Predictions of a model fitted to DFT for known or invented materials.

Within ML-r²SCAN+rVV10, NbSi2(0001) [P6222] deposited on TiAlN2(001) [P4/mmm] [rock salt (100)] (remark: this method failed a lab check) is found to have a work of separation of 2.92 J/m².
Within ML-r²SCAN+rVV10, Cu3Au(100) [Pm-3m] deposited on Cu3Al(100) [Pmmn] (remark: this method failed a lab check) is found to have a work of separation of 3.50 J/m².
P63/mmc NiSb(0001) on P63mc BeO(0001)B, fit 3 was studied in ML-r²SCAN+rVV10 (remark: this method failed a lab check), where its work of separation equals 1.42 J/m².
Within ML-r²SCAN+rVV10, R-3m MoB2(10-14) on Fm-3m ZrC(100), fit 2 (remark: this method failed a lab check) is found to have a work of separation of 2.78 J/m².
NbAs2(001) [C2/m] deposited on HfS3(001) [P21/m] was studied in ML-r²SCAN+rVV10 (remark: this method failed a lab check), where its work of separation equals 1.63 J/m².
RbTmO2(10-14) [R-3m] deposited on GaAs(100) [F-43m] was studied in ML-r²SCAN+rVV10 (remark: this method failed a lab check), where its work of separation equals 0.95 J/m².
Within ML-r²SCAN+rVV10, PrOI(001) [P4/nmm] deposited on GeS(100) [Pnma] (remark: this method failed a lab check) is found to have a work of separation of 0.26 J/m².
Ti5Si3(0001) [P63/mcm] deposited on MoTe2(0001) [P63/mmc] was studied in ML-r²SCAN+rVV10 (remark: this method failed a lab check), where its work of separation equals 1.34 J/m².
PtSi(101) [Pnma] deposited on Ge(100) [Fd-3m] was studied in ML-r²SCAN+rVV10 (remark: this method failed a lab check), where its work of separation equals 2.07 J/m².
Ir(110) [Fm-3m] deposited on Mg2NF(001) [I41/amd] was studied in ML-r²SCAN+rVV10 (remark: this method failed a lab check), where its work of separation equals 2.11 J/m².
Fm-3m Pt(100) on P6422 TaSi2(10-11) was studied in ML-r²SCAN+rVV10 (remark: this method failed a lab check), where its work of separation equals 5.12 J/m².
Bi12GeO20(110) [I23] deposited on Bi2O2Te(101) [I4/mmm], coincidence cell 2 was studied in ML-r²SCAN+rVV10 (remark: this method failed a lab check), where its work of separation equals 0.68 J/m².
Within ML-r²SCAN+rVV10, P-6m2 WC(10-10) on R3m MoS2(0001), fit 2 (remark: this method failed a lab check) is found to have a work of separation of 0.39 J/m².
W2C(010) [Pbcn] deposited on ZrCoBi(110) [F-43m] was studied in ML-r²SCAN+rVV10 (remark: this method failed a lab check), where its work of separation equals 3.58 J/m².
Within ML-r²SCAN+rVV10, Nb2GaC(0001) [P63/mmc] deposited on Al(111) [Fm-3m] (remark: this method failed a lab check) is found to have a work of separation of 4.05 J/m².
Within ML-r²SCAN+rVV10, WSi2(001) [I4/mmm] deposited on CsBr(100) [Pm-3m] (remark: this method failed a lab check) is found to have a work of separation of 0.33 J/m².
Within ML-r²SCAN+rVV10, Fm-3m NdS(100) on R-3m PtTe(0001) (remark: this method failed a lab check) is found to have a work of separation of 1.21 J/m².
Within ML-r²SCAN+rVV10, Al(100) [Fm-3m] deposited on LiNbO2(0001) [P63/mmc] (remark: this method failed a lab check) is found to have a work of separation of 0.73 J/m².
Within ML-r²SCAN+rVV10, OsP2(101) [Pnnm] deposited on AlPS4(100) [I-4] (remark: this method failed a lab check) is found to have a work of separation of 1.02 J/m².
Within ML-r²SCAN+rVV10, La3TaO7(001) [Cmcm] deposited on KCl(100) [Fm-3m], coincidence cell 3 (remark: this method failed a lab check) is found to have a work of separation of 0.61 J/m².
TbHg(111) [Pm-3m] deposited on YCuS2(001) [Pnma] was studied in ML-r²SCAN+rVV10 (remark: this method failed a lab check), where its work of separation equals 1.57 J/m².
Within ML-r²SCAN+rVV10, Pd4Se(001) [P-421c] deposited on NbB2(10-11) [P6/mmm] (remark: this method failed a lab check) is found to have a work of separation of 3.70 J/m².
Within ML-r²SCAN+rVV10, Ni3P(110) [I-4] deposited on P(010) [Cmce] (remark: this method failed a lab check) is found to have a work of separation of 1.33 J/m².
MoSi2(001) [I4/mmm] deposited on TiTc(111) [Pm-3m] was studied in ML-r²SCAN+rVV10 (remark: this method failed a lab check), where its work of separation equals 5.16 J/m².